# Predictions of a model fitted to DFT for possibly hypothetical materials

With ML-r2SCAN, we obtain for BaPbHfTiS6 (P21/m) an isotopically pure average lattice thermal conductivity at 300 K (r2SCAN, BTE) of 1.01 W/(m K). Calculations on CsDyCdTe<sub>3</sub> (Cmcm, #63) (temperature: 300) with ML-r2SCAN+rVV10 yield an isotopically pure average lattice thermal conductivity at 300 K (r2SCAN, BTE) of 1.00 W/(m K). Calculations on CaPt(TlO3)2 (R-3) (at 300 K) with ML-r2SCAN yield an isotopically pure lattice thermal conductivity of 4.8 W/(m K). With ML-r2SCAN+rVV10, we obtain for Ta2Ir2InSb (P1) an isotopically pure average lattice thermal conductivity at 300 K (r2SCAN, BTE) of 15.1 W/(m K). With ML-r2SCAN+U+rVV10, we obtain for TlRh<sub>2</sub>F<sub>12</sub> (P-1, #2) (at 300 kelvin) an isotopically pure lattice thermal conductivity of 0.95 W/(m K). Calculations on Li<sub>2</sub>ZnSiTe<sub>4</sub> (Pc, #7) (at 300 kelvin) with ML-r2SCAN yield an isotopically pure lattice thermal conductivity of 3.4 W/(m K). Calculations on Sr5MgWO9 (P2/c) with ML-r2SCAN yield an isotopically pure average lattice thermal conductivity at 300 K (r2SCAN, BTE) of 2.29 W/(m K). Calculations on LaOI (lanthanum oxyiodide) (P4/nmm, #129) with ML-r2SCAN+rVV10 yield an isotopically pure average lattice thermal conductivity at 300 K (r2SCAN, BTE) of 5.4 W/(m K).